# Properties predicted by machine learning for known or invented materials

Task: estimate the ML-r2SCAN meta-GGA result for tetragonal Co-Ni-Cu compound CoNiCu (No. 129).
Answer: density of states at the Fermi energy 0.660 per eV per atom

Task: estimate the ML-r2SCAN+rVV10 and r2SCAN result for monoclinic BiSb₃S₆ (No. 8).
Answer: maximum thickness-shear-mode (TSM) coupling coefficient k² 7.3 %

Q: What does ML-r2SCAN meta-GGA give for tetragonal yttrium rhenium boride (YRe₄B₄) (No. 137)?
A: The visible light transmittance of a 10 nm film is 20.2 %.

Task: estimate the ML-r2SCAN meta-GGA result for ZnVO(AsO4) (Pnma).
Answer: predicted derivative of the band gap with respect to ln V 0.99 eV

Q: What does ML-r2SCAN meta-GGA give for tetragonal Al₂Pd₂Co₂FeHf (No. 115)?
A: The spin polarisation of the current is 68 %.

Task: estimate the ML-r2SCAN+rVV10 result for monoclinic palladium ruthenium selenide (Pd₃RuSe₄) (No. 15).
Answer: stiffness matrix element C44 28.0 GPa

Task: estimate the ML-r2SCAN meta-GGA result for tetragonal SnZnCuAgSe₄ (No. 82).
Answer: cohesive energy 3.14 eV/atom

Task: estimate the ML-r2SCAN meta-GGA result for CaSc2Rh3 (P4/mmm).
Answer: net magnetic moment μ 0.001 μ_B/atom

Task: estimate the ML-r2SCAN+rVV10 result for a hexagonal ScB₂(0001)/tetragonal AlInP₂(112) [zincblende (110)] stack.
Answer: shortest film–substrate distance 2.31 angstrom

Q: What does ML-r2SCAN+rVV10 give for the VB(111)–Ir(111) interface (remark: this method failed a lab check)?
A: The wetting angle is 34 °.

Task: estimate the ML-HSE06 hybrid DFT result for orthorhombic rubidium dysprosium chloride (RbDy₂Cl₇) (No. 62) (remark: 4f levels left out).
Answer: predicted smallest same-k valence-to-conduction gap with SOC 5.78 eV

Task: estimate the ML-r2SCAN+rVV10 result for orthorhombic magnesium zinc arsenide (Mg₃Zn₉As₈) (No. 24).
Answer: effective mass of electrons along the crystallographic c axis 0.132 mₑ

Q: What does ML-HSE06 hybrid DFT give for orthorhombic AlLiGeO₄ (No. 74)?
A: The predicted band gap with SOC is 5.91 eV.

Task: estimate the ML-r2SCAN+rVV10 result for Pb(111) on CeO2(111) (fluorite structure) (remark: this method failed a lab check).
Answer: effective work of adhesion min(W_sep, 2γ_metal) 0.62 J/m2

Task: estimate the ML-r2SCAN meta-GGA result for tetragonal Co-Ni-Ru-Rh compound Co₈NiRu₃Rh₂₄ (No. 127).
Answer: logarithmic derivative of the magnetic moment with respect to volume 1.06

Q: What does ML-r2SCAN+U give for rhombohedral sodium manganese oxide (Na₄Mn₃O₈) (No. 166)?
A: The tensile modulus is 162 GPa.